Surrogate-model predictions for materials that may not exist (not calculations):

1. La2ZnPtO6 in P2_1/c, #14, chlorine substitutional on oxygen: ML-DD-RSH-CAM (remark: further charges may be stable) transition level above valence band (+1/0) 2.7 eV
2. Hf4B2Te in P6_3/mmc, #194, hafnium–tellurium anti-site defect pair, charge: 0: ML-r²SCAN energy to exchange two nearby atoms 4.9 eV
3. phosphorene monolayer on a TaN(100) electrode: ML-r2SCAN+rVV10 with HSE06 band edges (remark: this method failed a lab check) electron barrier 0.4 eV
4. Ir5Pt3(321) surface in I-42m, #121: ML-r²SCAN surface energy 2.4 J/m²
5. Ta3Fe5Ni3Ge in R3, #146: ML-r2SCAN, quasi-harmonic to first order mean linear thermal expansion at 300 K by r2SCAN 9 10⁻⁶/K
6. hexagonal CdSe(11-20) on top of FePt(001): ML-r2SCAN+rVV10 (remark: this method failed a lab check) work of separation 2.0 J/m²
7. UReO6(11-20) surface in P-3, #147: ML-r²SCAN work function 5.9 eV
8. ZrNCl monolayer on a Pd(110) electrode: ML-r2SCAN+rVV10 unrelaxed work of separation 0.7 J/m²
9. Na2Se·5H2O in Cmcm, #63: ML-HSE predicted band gap 4.3 eV
10. NbNi3Al2(0001) surface in P-3m1, #164: ML-RPBE adsorption energy of O by RPBE -0.5 eV
11. V7Si(001) surface in I4/mmm, #139: ML-BEEF-vdW, on RPBE's structures adsorption energy of OH by BEEF-vdW -1.8 eV
12. LiBe2Sc2PS4(31-2) surface in C2/m, #12: ML-r2SCAN+rVV10 ionization energy 5.2 eV